compound & space group & system & theory & remark & result \\
\hline
Bi$_{2}$Te$_{3}$ monolayer/TiSe$_{2}$ & - & - & ML-r2SCAN+rVV10 & - & work per unit area to rigidly separate the interface 0.25 J/m² \\
Nd$_{3}$Si$_{2}$S$_{8}$Br & C2/c, No. 15 & Br diffusion via vacancies, ion charge: -1, path: the easiest & ML-r2SCAN on a learned potential's paths & - & diffusion barrier 1.61 eV \\
ScNiSi/AlGaN$_{2}$(10$\bar{1}$0) Schottky junction & - & - & ML-r2SCAN with HSE06 band edges & this method failed a lab check & Schottky barrier to the conduction band 1.93 eV \\
BaSrYNbO$_{6}$ & P$\bar{1}$, No. 2 & (1$\bar{1}$1) surface plane & ML-r2SCAN & - & specific surface energy 1.19 J/m² \\
crystalline CdPtN2 on amorphous Al2O3 with 4.5 O/nm² between them & - & - & ML-r2SCAN & a learned potential made the glass & unrelaxed W$_{ad}$ 2.47 J/m² \\
β-AlGaO$_{3}$/β-Al$_{0.75}$In$_{0.25}$GaO$_{3}$ interface, pseudomorphic on β-In$_{0.5}$Ga$_{1.5}$O$_{3}$(001) & - & - & an ML model of a dielectric-dependent hybrid+SOC & this method failed a lab check & E$_{c}$(β-Al$_{0.75}$In$_{0.25}$GaO$_{3}$) - E$_{c}$(β-AlGaO$_{3}$) -0.36 eV \\
barium gallate & R$\bar{3}$m, No. 166 & (10$\bar{1}$1) surface plane & ML-r2SCAN & - & VBM depth below vacuum 5.07 eV \\
amorphous Ga$_{25}$S$_{14}$Sb$_{14}$Se$_{14}$Si$_{33}$ & - & - & an ML model of a learned potential & - & dens. 4.16 g/cm^3 \\
amorphous Sn$_{0.64}$Mg$_{0.33}$Ga$_{0.03}$O$_{1.655}$ & - & - & ML-r2SCAN+rVV10 & a learned potential made the glass & dens. 5.73 g/cm^3 \\
LaSiO$_{3}$ & P2$_{1}$/c, No. 14 & O diffusion via vacancies, ion charge: -2, path: the easiest & ML-r2SCAN+U on a learned potential's paths & - & diffusion barrier 0.75 eV \\
Hf$_{2}$ZrO$_{5}$Se & P2$_{1}$/c, No. 14 & (110) surface plane, from the bulk band edges & ML-HSE06 & - & VBM depth below vacuum 6.11 eV \\
amorphous Hf63Al37 oxynitride with 35% N & - & - & ML-r2SCAN with HSE06's shift & a learned potential made the glass; this method failed a lab check & estimated optical band gap (Tauc) 3.79 eV \\
lanthanum metal & P6$_{3}$/mmc, No. 194 & titanium dissolved at low concentration & ML-r2SCAN & - & enthalpy of solution from the pure element 0.84 eV \\
HfZrI$_{8}$ & P$\bar{1}$, No. 2 & - & ML-r2SCAN+rVV10 & - & incompressibility 12.1 GPa \\
amorphous Hf$_{0.81}$Y$_{0.13}$La$_{0.06}$O$_{1.905}$ & - & - & ML-r2SCAN with HSE06's shift & a learned potential made the glass; this method failed a lab check & estimated optical band gap (Tauc) 5.51 eV \\
C15 ScFe$_{2}$ & - & (210) surface plane & ML-r2SCAN & - & E$_{vac}$ − E$_{F}$ 3.60 eV \\
TmGaPd$_{6}$ & P4/mmm, No. 123 & (113) surface plane & ML-r2SCAN & - & E$_{vac}$ − E$_{F}$ 4.36 eV \\
IrRu$_{7}$ & P4$_{2}$/mcm, No. 132 & - & ML-r2SCAN & - & direction-averaged coefficient of linear thermal expansion (CLTE) at 300 K 6.6 ppm/°C \\
CoAl(110)/Sr-terminated SrHfO$_{3}$(010) (orthorhombic perovskite structure) interface & - & - & ML-r2SCAN+rVV10 with HSE06 band edges & - & Schottky barrier to the conduction band 2.54 eV \\
indium orthophosphate & P2$_{1}$/c, No. 14 & O interstitial & ML-HSE06 & further charges may be stable & trap level E$_{t}$ − E$_{v}$ (+/0) 1.28 eV \\
mercury pyroantimonate pyrochlore & - & (211) surface plane & ML-r2SCAN & - & VBM depth below vacuum 6.55 eV \\
Pb$_{4}$Sn$_{11}$WTe$_{16}$ & I4/mmm, No. 139 & (20$\bar{1}$) surface plane & ML-r2SCAN+rVV10 & - & specific surface energy 0.34 J/m² \\
P-3m1 CaCd2P2(10-11) on Pnma MoO3(100) & - & - & ML-r2SCAN+rVV10 with HSE06 band edges & - & E$_{v}$(CaCd$_{2}$P$_{2}$) - E$_{v}$(MoO$_{3}$) 2.88 eV \\
Pd$_{9}$Mo$_{7}$Al$_{2}$ & Cmmm, No. 65 & - & ML-r2SCAN & - & modulus of elasticity in shear 97 GPa \\